Read every value below as a machine-learned estimate of what the stated method would give, not as a calculation or measurement. Some random noise has been added.

For Au(001)/HfGeO4(001) with S at an areal density of 5.1 nm^-2 between film and substrate (remark: not checked against measurements), the ML-predicted DFT-r2SCAN interfacial work of separation is about 0.1 J/m^2.
Within ML-predicted r2SCAN+rVV10, the work of separation after relaxation for the In(101)-on-Ta-terminated Ta2N(0001) interface carrying 7.5 H atoms per square nanometre (remark: this method has passed no lab check, and failed one on pairs that react) comes to about 2.3 J/m^2.
Based on ML-predicted DFT-r2SCAN, the work of separation for Ni(001) bonded to VC(001) with 7.8 F atoms per square nanometre in between (remark: not checked against measurements) is estimated at about 1.2 J/m^2.
In the case of Al(111) on Ti-terminated Ti5Si3(0001) with 2.1 Si atoms per square nanometre where the two meet (remark: not checked against measurements), the relaxed work of adhesion from ML-predicted DFT-r2SCAN is about 2.51 J/m^2.
In the ML-predicted DFT-r2SCAN description of β-gallia-type Al2O3(100) covered first with a sheet density of 8.2e14 C atoms per cm² and then with RuAl(110) (remark: not checked against measurements), the relaxed work of separation (cost per unit area of detaching the film, with the impurity on the more favourable face) is 0.0 J/m^2.
ML-predicted r2SCAN+rVV10 predicts the work of separation after relaxation for RuAl(110)/YOF(0001) with 0.56 ML of S between film and substrate (remark: this method failed a lab check: a work of adhesion's change between two substrates) to be 0.3 J/m^2.
For Ru(0001) bonded to Zr-terminated CaZrO3(010) with 10.4 atoms/nm² of C in between (remark: not checked against measurements), the ML-predicted DFT-r2SCAN relaxed separation work (lower of the values for leaving the impurity on the film or on the substrate) is 1.2 J/m^2.
The relaxed separation work that ML-predicted r2SCAN+rVV10 assigns to the CuAu(101)/TaB(111) interface after the addition of N at an areal density of 12.9 nm^-2 (remark: this method has passed no lab check, and failed one on pairs that react) is about 0.7 J/m^2.
Next is the interface between Hf(0001) and polar orthorhombic hafnia-type ZrO2(210) containing 0.92 ML of Cl (remark: not checked against measurements), where ML-predicted DFT-r2SCAN puts the film-substrate work of separation (including relaxation, with the impurity remaining on the surface where it is more stable) at 0.1 J/m^2.
For the K(110)/rock salt-type TaN(110) stack with 2.50 ML of C between the layers (remark: not checked against measurements), the relaxed interfacial work of separation expected from ML-predicted DFT-r2SCAN is 1.1 J/m^2.
Note on the Sn(100)/NbN(001) boundary decorated with H at 0.90 monolayer coverage (remark: this method has passed no lab check, and failed one on pairs that react): relaxed separation work (lower of the values for leaving the impurity on the film or on the substrate) with ML-predicted r2SCAN+rVV10 is 0.8 J/m^2.
The ML-predicted DFT-r2SCAN relaxed work of separation (cost per unit area of detaching the film, with the impurity on the more favourable face) for the interface between Cu(001) and Mo2N(001) containing 5.5 atoms/nm² of H (remark: not checked against measurements) is about 2.1 J/m^2.
Method: ML-predicted r2SCAN+rVV10; property: work of separation (relaxed separated slabs minus the joined interface, per unit area, with the impurity on its preferred side); structure: Ag(001) in contact with quartz-type SiO2(0001) across an interface containing 11.7 atoms/nm² of C (remark: this method failed a lab check: a work of adhesion's change between two substrates); value: 0.2 J/m^2.
